Approximate values: calculated results with some random noise added.

In this work, the segregation energy per defect for a 2-fold supercell of the Σ5(210) GB in Cu containing C at interstitial position 3 at the approximate HSE06 (Ansatz, on a learned potential's structure, coarse mesh) level is -0.76 eV.
Note on a Σ9(114) tungsten bicrystal with boron occupying grain-boundary interstice 1: segregation energy per defect with approximate r²SCAN is about -4.01 eV.
If you need the segregation energy per defect for the W Σ3(112) grain boundary with Si substituted at the tight site, approximate r2SCAN (Ansatz, on a learned potential's structure, mesh ang: 24) gives about 0.0 eV.
For a system consisting of a (10-12) GB in Ru with S inserted in interstice 2, the approximate r2SCAN (VASP, on a learned potential's structure, cutoff ev: 450, mesh ang: 32, semicore: True) segregation energy per defect is about -1.93 eV.
Based on approximate LDA (VASP, on a learned potential's structure, mesh ang: 40), the segregation energy per defect for a Σ11(113) grain boundary in Cu with C at interstitial site 1 (2-fold supercell) is estimated at about -1.00 eV.
The approximate LDA (Quantum ESPRESSO, on a learned potential's structure) functional places the segregation energy per defect for a Σ5(310) copper grain boundary with C segregated to both interstitial position 2 and the loose substitutional site, and S to the tight substitutional site at about -0.72 eV.
